Estimates for ideal, clean interfaces

## film of V3Ge(100) on MgAu(100)
ML-predicted r²SCAN+rVV10 results
work of separation W_sep: 3.1 J m⁻²

## film of TaC(100) on ZnCl2(110)
ML-predicted r²SCAN+rVV10 results
remark: this method failed a lab check: work of separation
work of separation W_sep: 0.7 J m⁻²

## film of tetragonal YSi2(001) on TiN(100)
ML-predicted r²SCAN+rVV10 results
work of separation W_sep: 1.3 J m⁻²

## film of NbIr3(100) on BeO(10-10)
ML-predicted r²SCAN+rVV10 results
remark: this method failed a lab check: work of separation
work of separation W_sep: 1.6 J m⁻²

## P-43m Cu3NbSe4(100) on Fm-3m AgBr(100)
ML-predicted r²SCAN+rVV10 results
work of separation W_sep: 0.8 J m⁻²

## film of Na(110) on WN(0001)
ML-predicted r²SCAN+rVV10 results
work of separation W_sep: 2.9 J m⁻²

## film of Rb2O(111) on RbHoO2(10-11)
ML-predicted r²SCAN+rVV10 results
work of separation W_sep: 0.5 J m⁻²

## film of AuZn(111) on ZrH2(101)
ML-predicted r²SCAN+rVV10 results
work of separation W_sep: 2.1 J m⁻²